Machine-learning estimates for real and hypothetical materials.

When Ni12ZnAs3 in P4/mmm is calculated with ML-r2SCAN, the average linear thermal expansion coefficient at 300 K is 12.5 ppm/°C.
When Mg3Au on amorphous SiO2 is calculated with ML-r2SCAN (remark: a learned potential made the glass), the work per unit area to separate the interface without relaxation is 1.21 J/m^2.
We ran ML-r2SCAN on C6NaNb9Se6 in P-31m and found that its formation energy is -0.86 eV/atom.
We ran ML-r2SCAN+D3 on melt-quenched amorphous germanium-silicon-selenium (7 at.% Ge, 34 at.% Si and 59 at.% Se) (remark: a learned potential made the glass) and found that its estimated band gap (tail states excluded) is 2.13 eV.
When MoZn5(11-22) in P6_322 is calculated with ML-r2SCAN, the work function Φ is 4.37 eV.
When O12Sn3Sr4Ti in P4/mmm is calculated with ML-r2SCAN, the bulk modulus K is 172 GPa.
We ran ML-r2SCAN+rVV10 on OP3Sn(100) in Pm-3m and found that its surface energy is 0.23 J/m^2.
We ran ML-r2SCAN on Ga8Rh3Y3 in I4/mmm and found that its bulk modulus K is 112 GPa.
When antifluorite Rh2P(110) on rhombohedral Ga2O3(0001) is calculated with ML-r2SCAN+rVV10 with HSE06 band edges (remark: this method failed a lab check), the barrier height ΦBn is 1.69 eV.
When O7Pd2Tl2 in Fd-3m is calculated with ML-r2SCAN, the G is 88 GPa.
When AlW4 in R-3m is calculated with ML-r2SCAN, the G is 131 GPa.
When Zr3Sn/a-Al2O3 is calculated with ML-r2SCAN (remark: a learned potential made the glass; this method failed a lab check), the effective work function is 3.76 eV.
We ran ML-r2SCAN+rVV10 on Cs2OsCl5F in I4mm and found that its mh is 4.1 m_e.
When δ-NbN(100) on cubic BaSe(100) is calculated with ML-r2SCAN+rVV10 with HSE06 band edges (remark: this method failed a lab check), the barrier height ΦBn is 0.33 eV.
We ran ML-r2SCAN on EuTiSbO6 in P312 and found that its G is 64 GPa.
We ran ML-r2SCAN+rVV10 with HSE06 band edges on hexagonal Cr2AlC(0001) on wolframite NiWO4(120) (remark: this method failed a lab check) and found that its barrier height ΦBn is 0.77 eV.
When MnOSbSm in P4/nmm (at 300 K) is calculated with ML-r2SCAN, the isotopically pure lattice thermal conductivity is 5.7 W m⁻¹ K⁻¹.
When melt-quenched amorphous silicon-selenium (53 at.% Si and 47 at.% Se) is calculated with ML-r2SCAN+rVV10 (remark: a learned potential made the glass), the energy of formation ΔEf is -0.21 eV/atom.
When melt-quenched amorphous germanium-arsenic-selenium (32 at.% Ge, 25 at.% As and 43 at.% Se) is calculated with an ML model of a learned potential, the ρ is 4.49 g/cm^3.
We ran ML-r2SCAN with HSE06 band edges on the MgEr/F-terminated diamond(111) interface (remark: this method failed a lab check; 4f levels left out) and found that its barrier height ΦBn is 0.56 eV.
When melt-quenched amorphous gallium-germanium-antimony-selenium (19 at.% Ga, 20 at.% Ge, 14 at.% Sb and 47 at.% Se) is calculated with ML-r2SCAN+D3 (remark: a learned potential made the glass), the per-atom formation energy is -0.27 eV/atom.
When a-ErPrO3 on a GaN substrate is calculated with ML-r2SCAN with hybrid band edges (remark: a learned potential made the glass; this method failed a lab check; 4f levels left out), the conduction band offset (ErPrO3 minus GaN) is 1.42 eV.
When MnO4Zr in I4_1/amd is calculated with ML-HSE06, the ε∞ is 6.31.
When FeSi-type CrSi(100) is calculated with ML-r2SCAN, the work function Φ is 4.20 eV.
We ran ML-r2SCAN on Cs2HfSnHg2Se6 in R-3m (at 300 K) and found that its isotopically pure lattice thermal conductivity is 0.48 W m⁻¹ K⁻¹.
When As2In2Mg3SSe2 in Imm2 is calculated with ML-r2SCAN, the ε_elec from r2SCAN is 6.31.
When LaY2Ru2 in P4/mbm is calculated with ML-r2SCAN, the Drude plasma frequency is 2.99 eV.
We ran ML-r2SCAN on crystalline ScZrN2/a-HfO2, interfacial oxygen 7 nm⁻² (remark: a learned potential made the glass) and found that its work per unit area to separate the interface without relaxation is 3.71 J/m^2.
We ran an ML model of a dielectric-dependent hybrid with spin–orbit coupling on the NaSbO3–BaTiO3 heterointerface, pseudomorphic on SrTiO3(001) (remark: this method failed a lab check) and found that its CBM of BaTiO3 relative to NaSbO3 is 1.04 eV.
We ran ML-HSE06 with spin–orbit coupling on the Al0.125In0.875P–AlAs heterointerface, pseudomorphic on GaAs0.125Sb0.875(001) (remark: this method failed a lab check) and found that its CBM of AlAs relative to In0.875Al0.125P is 0.19 eV.
We ran ML-r2SCAN and r2SCAN+rVV10 on AgCu2Se4Ta in Pma2 and found that its εs is 7.0.
We ran ML-HSE06 on F8SnZn3(010) in Cm (from the bulk band edges) and found that its ionisation energy is 7.74 eV.